Estimates for ideal, clean interfaces

compound; functional; remark; work of separation [J/m²]
AlAs(110) (F-43m) on a Cu2GeSe3(010) (Cc) substrate; surrogate r2SCAN+rVV10; -; 1.6
Pm-3m CsBr(110) on I41/amd TiO2(101); surrogate r2SCAN+rVV10; -; 0.37
Mo2N(001) (I41/amd) on a BeTe(110) (F-43m) substrate; surrogate r2SCAN+rVV10; this method failed a lab check: work of separation; 1.24
Fm-3m Al(100) on P6/mmm VB2(10-12); surrogate r2SCAN+rVV10; -; 3.21
LaMg2(111) (Fd-3m) on a Si2N2O(100) (Cmc21) substrate; surrogate r2SCAN+rVV10; this method failed a lab check: work of separation; 3.69
Aea2 Si2CN4(100) on F-43m LiAlGe(110); surrogate r2SCAN+rVV10; -; 1.27
VIr3(110) (Pm-3m) on an Ir2Si(010) (Pnma) substrate; surrogate r2SCAN+rVV10; -; 4.93
CaGa2As2(10-14) (R-3m) on an Y2SiO5(11-1) (C2/c) substrate; surrogate r2SCAN+rVV10; -; 1.25
I-4 InPS4(100) on Pnma PbCl2(101); surrogate r2SCAN+rVV10; -; 0.39
P-1 Mg2V2O7(001) on P63/mmc MoS2(0001); surrogate r2SCAN+rVV10; -; 0.3
TaRu(110) (P4/mmm) on a TiAl(101) (P4/mmm) substrate; surrogate r2SCAN+rVV10; -; 4.22
Y6WO12(10-11) (R-3) on a Rb2PtS2(011) (Immm) substrate; surrogate r2SCAN+rVV10; -; 1.04